Machine-learning estimates for known or invented materials.

Crystal & Space group & Case & Functional & Remark & Result \\
\hline
VSn$_2$Pt$_8$ & C2/m & - & ML-r²SCAN & - & transport spin polarisation -1 % \\
Ge$_3$C$_2$S$_8$ & P$\bar{3}$m1 & Cl at the S position, Δμ at the growth limit of lowest defect ΔH$_f$ & ML-r2SCAN+rVV10 with HSE06 band edges & further charges may be stable & ΔE$_f$(q = +1) with the Fermi energy at the VBM 0.3 eV \\
Mn$_{12}$In$_3$Al & P4/mmm & - & ML-r²SCAN & - & cohesive energy per atom 3.1 eV/atom \\
CrTaS$_4$ & P2$_1$/c & - & ML-r²SCAN & - & elastic modulus c$_{11}$ 93 GPa \\